Surrogate-model predictions for real and hypothetical materials:

Within ML-r²SCAN, Ba₉Pd₁₄RhF₅₀ (I4/mmm) (remark: without LO-TO splitting) is found to have a top zone-centre optical mode of 561 cm^-1. Within ML-r2SCAN+U, CuV2F8·2H2O (C2/c) (remark: without LO-TO splitting) is found to have a top zone-centre optical mode of 3577 cm^-1. PbSc2S4 (Fd-3m) was studied in ML-r2SCAN+rVV10 (remark: without LO-TO splitting), where its top zone-centre optical mode equals 353 cm^-1. SnGe₅O₁₂ (P1) was studied in ML-r2SCAN+U (remark: without LO-TO splitting), where its top zone-centre optical mode equals 878 cm^-1. Within ML-r²SCAN, Ca₂Dy₂Tm₈O₁₇ (P1) (remark: without LO-TO splitting) is found to have a top zone-centre optical mode of 618 cm^-1. Ag₂MgAuI₆ (I4/mmm) was studied in ML-r2SCAN+rVV10 (remark: without LO-TO splitting), where its top zone-centre optical mode equals 222 cm^-1. Within ML-r²SCAN, NaBH₄ (P4₂/nmc) (remark: without LO-TO splitting) is found to have a top zone-centre optical mode of 2540 cm^-1. Within ML-r2SCAN+rVV10, CuZn2SnSe4 (I-4) (remark: without LO-TO splitting) is found to have a top zone-centre optical mode of 211 cm^-1. Within ML-r2SCAN+U, RbCdCl₃ (P6₃/mmc) (remark: without LO-TO splitting) is found to have a top zone-centre optical mode of 277 cm^-1. CaNi4O8 (I41/a) was studied in ML-r2SCAN+U (remark: without LO-TO splitting), where its top zone-centre optical mode equals 677 cm^-1. Zn₅Se₄S (I4̄) was studied in ML-r²SCAN (remark: without LO-TO splitting), where its top zone-centre optical mode equals 285 cm^-1. Within ML-r²SCAN, Co5Si9P (R3m) (remark: without LO-TO splitting) is found to have a top zone-centre optical mode of 450 cm^-1. Within ML-r2SCAN+rVV10, HgZn2Be2S5 (C2) (remark: without LO-TO splitting) is found to have a top zone-centre optical mode of 559 cm^-1. BaIn₂O₄ (P2₁/m) was studied in ML-r2SCAN+U (remark: without LO-TO splitting), where its top zone-centre optical mode equals 557 cm^-1. Within ML-r²SCAN, Y3FeN4 (P21) (remark: without LO-TO splitting) is found to have a top zone-centre optical mode of 683 cm^-1. Within ML-r²SCAN, Ca₂PdF₈ (C2/m) (remark: without LO-TO splitting) is found to have a top zone-centre optical mode of 619 cm^-1. Within ML-r2SCAN+U, Cs₂Ni₂W₃O₁₂ (C2/c) (remark: without LO-TO splitting) is found to have a top zone-centre optical mode of 976 cm^-1. Within ML-r²SCAN, GaVO4 (I-4) (remark: without LO-TO splitting) is found to have a top zone-centre optical mode of 997 cm^-1. SrCa₃Se₄ (P4/mmm) was studied in ML-r2SCAN+rVV10 (remark: without LO-TO splitting), where its top zone-centre optical mode equals 228 cm^-1. ZnInAlTe₄ (P2₁/c) was studied in ML-r2SCAN+rVV10 (remark: without LO-TO splitting), where its top zone-centre optical mode equals 333 cm^-1. Bi2Si4O11 (P42/m) was studied in ML-r²SCAN (remark: without LO-TO splitting), where its top zone-centre optical mode equals 1159 cm^-1. Sr4Li4TlBi3O12 (P21/m) was studied in ML-r²SCAN (remark: without LO-TO splitting), where its top zone-centre optical mode equals 672 cm^-1. Y₂SnS₅ (Imm2) was studied in ML-HSEsol (remark: without LO-TO splitting), where its top zone-centre optical mode equals 387 cm^-1. Cs₂Ti₃Cr₁₀Se₂₂ (C2/m) was studied in ML-r2SCAN+rVV10 (remark: without LO-TO splitting), where its top zone-centre optical mode equals 309 cm^-1. Within ML-r²SCAN, PrVO4 (I41/amd) (remark: without LO-TO splitting) is found to have a top zone-centre optical mode of 897 cm^-1. Sr₄FeCrO₈ (C2/m) was studied in ML-r2SCAN+U (remark: without LO-TO splitting), where its top zone-centre optical mode equals 729 cm^-1. Within ML-r²SCAN, Sr₂Nb₂Hg₄O₁₁ (Pm) (remark: without LO-TO splitting) is found to have a top zone-centre optical mode of 802 cm^-1. Nb8Zn3Mo2As6Ru6 (I4/mmm) was studied in ML-r²SCAN (remark: without LO-TO splitting), where its top zone-centre optical mode equals 290 cm^-1. Co4As6O13 (I-43m) was studied in ML-r2SCAN+U (remark: without LO-TO splitting), where its top zone-centre optical mode equals 818 cm^-1. Zn3PoO6 (R3) was studied in ML-r²SCAN (remark: without LO-TO splitting), where its top zone-centre optical mode equals 626 cm^-1. Within ML-r²SCAN, Na₂Cu₂SeO₆ (C2/m) (remark: without LO-TO splitting) is found to have a top zone-centre optical mode of 659 cm^-1. BaBVO5 (P3121) was studied in ML-r²SCAN (remark: without LO-TO splitting), where its top zone-centre optical mode equals 1124 cm^-1.